{"compound": "SrCu₃Sn₄O₁₂", "space_group": "Im-3", "system": "temperature: 300 K", "method": "ML-r2SCAN+U", "heat capacity at constant volume (C_v) [MJ/(m³ K)]": 2.82}
{"compound": "K₂ScP₂S₇", "space_group": "C2/c", "method": "ML-r2SCAN+rVV10 shifted to the HSE06 gap", "optical absorption coefficient for vertical transitions at a wavelength of 589 nm [per μm]": 0.0}
{"compound": "Na₃LuV₂O₈", "space_group": "P-3m1", "method": "ML-r²SCAN", "pressure derivative of the band gap [meV/GPa]": 1}
{"compound": "Eu₃Al₅Cu₃As₂S₃", "space_group": "P6₃/mmc", "method": "ML-r²SCAN", "zero-point energy correction [meV/atom]": 35.9}
{"compound": "Al₃GaFe₂NiMo", "space_group": "P4/nmm", "method": "ML-r²SCAN", "J_s [T]": 0.002}
{"compound": "Cu2HgSn2O4", "space_group": "Pm", "method": "ML-r²SCAN", "magnitude of the spin polarisation of the Fermi-level density of states [%]": 3.8}
{"compound": "ScPdTe", "space_group": "Pnma", "method": "ML-r²SCAN", "transverse wave speed c_T [km/s]": 1.88}
{"compound": "LaV₄O₁₀", "space_group": "Pmm2", "method": "ML-r2SCAN+U shifted to the HSE06 gap", "refractive index along the c axis at 589 nm": 2.28}